Estimated by a model fitted to DFT

Calculations on a tantalum arsenide (103) [I4_1md]/Hf3Te2 (001) [I4/mmm] stack with ML-r2SCAN+rVV10 yield a separation work of 0.35 J/m².
Calculations on a film of tungsten (110) on gallium oxide (11−20) (corundum type) with ML-r2SCAN+rVV10 (remark: this method failed a lab check: a work of adhesion's change between two substrates) yield an ideal work of separation (W_sep) of 2.59 J/m².
Calculations on P63mc MoN(10-10) on Pm-3m CsPbBr3(110) with ML-r2SCAN+rVV10 (remark: this method failed a lab check: work of separation) yield a separation work of 1.01 J/m².
With ML-r2SCAN+rVV10, we obtain for a boron nitride (0001) [P6_3/mmc]/Ba2PCl (10-14) [R-3m] stack a separation work of 0.34 J/m².
Calculations on an antimony (0001) [R-3m]/Zr5Te4 (100) [I4/m] stack with ML-r2SCAN+rVV10 yield a separation work of 0.4 J/m².
Calculations on a tantalum arsenide (101) [I4_1md]/chromium germanium telluride (0001) [R-3] stack with ML-r2SCAN+rVV10 (remark: this method failed a lab check: work of separation) yield a separation work of 0.72 J/m².
Calculations on a titanium disilicide (001) [Fddd]/copper(I) bromide (100) [F-43m] stack with ML-r2SCAN+rVV10 (remark: this method failed a lab check: work of separation) yield a separation work of 1.33 J/m².
With ML-r2SCAN+rVV10, we obtain for a dimolybdenum nitride (100) [I4_1/amd]/magnesium diboride (10-11) [P6/mmm] stack a separation work of 2.92 J/m².
With ML-r2SCAN+rVV10, we obtain for Zn(0001) on Li2O(111) (antifluorite structure) (remark: this method failed a lab check: a work of adhesion's change between two substrates) an ideal work of separation (W_sep) of 0.48 J/m².
With ML-r2SCAN+rVV10, we obtain for a Hf3AlN (010) [Cmcm]/Ta4N5 (100) [I4/m] stack a separation work of 3.78 J/m².
With ML-r2SCAN+rVV10, we obtain for a Ti6Ge5 (011) [Ibam]/potassium hydride (110) [Fm-3m] stack (remark: this method failed a lab check: work of separation) a separation work of 1.19 J/m².
With ML-r2SCAN+rVV10, we obtain for a scandium tantalate (010) [P2/c]/barium disilicate (100) [Pnma] stack a separation work of 0.79 J/m².
With ML-r2SCAN+rVV10, we obtain for a beryllium (10-11) [P6_3/mmc]/titanium nitride (100) [Fm-3m] stack a separation work of 1.92 J/m².
With ML-r2SCAN+rVV10, we obtain for a film of silver (111) on antifluorite-type sodium oxide (110) (remark: this method failed a lab check: a work of adhesion's change between two substrates) an ideal work of separation (W_sep) of 0.83 J/m².
With ML-r2SCAN+rVV10, we obtain for a PtIn2 (111) [Fm-3m]/yttrium fluorosulfide (0001) [P6_3/mmc] stack (remark: this method failed a lab check: work of separation) a separation work of 0.56 J/m².
Calculations on a HfW2 (100) [Fd-3m]/cobalt (111) [Fm-3m] stack with ML-r2SCAN+rVV10 yield a separation work of 4.53 J/m².
Calculations on a manganese(II) fluoride (100) [P4_2/mnm]/barium hexafluorostannate (11-20) [R-3] stack with ML-r2SCAN+rVV10 yield a separation work of 0.55 J/m².
With ML-r2SCAN+rVV10, we obtain for a sodium iodide (110) [Fm-3m]/lanthanum zirconate (110) [Fd-3m] stack a separation work of 0.37 J/m².
Calculations on I4/mmm Y2BiO2(001) on I4mm Pb2ZrTiO6(100) [perovskite (110)] with ML-r2SCAN+rVV10 (remark: this method failed a lab check: work of separation) yield a separation work of 2.41 J/m².
With ML-r2SCAN+rVV10, we obtain for a Ba2Nb5O9 (001) [P4/mmm]/yttrium disilicide (11-20) [P6/mmm] stack a separation work of 1.23 J/m².
With ML-r2SCAN+rVV10, we obtain for Pnnm CuSe2(010) on C2/c Nb2O5(100) (remark: this method failed a lab check: work of separation) a separation work of 0.43 J/m².
Calculations on an osmium (10-11) [P6_3/mmc]/yttrium diboride (10-11) [P6/mmm] stack with ML-r2SCAN+rVV10 yield a separation work of 4.14 J/m².
Calculations on CuZn(110) on Si2N2O(010) (sinoite structure) with ML-r2SCAN+rVV10 (remark: this method failed its lab check) yield an ideal work of separation (W_sep) of 1.79 J/m².
With ML-r2SCAN+rVV10, we obtain for a silicon (111) [Fd-3m]/RbHoSe2 (10-14) [R-3m] stack a separation work of 0.97 J/m².
With ML-r2SCAN+rVV10, we obtain for a CuRhO2 (10-14) [R-3m]/magnesium fluoride (100) [P4_2/mnm] stack a separation work of 1.13 J/m².
With ML-r2SCAN+rVV10, we obtain for Ga(010) on HfSi(210) (FeB structure) (remark: this method has passed no lab check, and failed one on pairs that react) an ideal work of separation (W_sep) of 2.07 J/m².
With ML-r2SCAN+rVV10, we obtain for a RbNdO2 (0001) [R-3m]/zinc sulfide (111)B [F-43m] stack a separation work of 0.66 J/m².
With ML-r2SCAN+rVV10, we obtain for Pnma YScO3(001) on F-43m BP(110) a separation work of 2.08 J/m².
Calculations on a zirconium triselenide (001) [P2_1/m]/gallium nitride (11-20) [P6_3mc] stack with ML-r2SCAN+rVV10 yield a separation work of 0.4 J/m².
Calculations on Fm-3m NaI(100) on Fm-3m K2SnCl6(100) with ML-r2SCAN+rVV10 yield a separation work of 0.15 J/m².
Calculations on a NbIr3 (111) [Pm-3m]/tantalum hemicarbide (01-11) [P-3m1] stack with ML-r2SCAN+rVV10 yield a separation work of 4.55 J/m².
With ML-r2SCAN+rVV10, we obtain for a dititanium carbide (100) [Fd-3m]/AgIn5Se8 (001) [P-42m] stack (remark: this method failed a lab check: work of separation) a separation work of 2.35 J/m².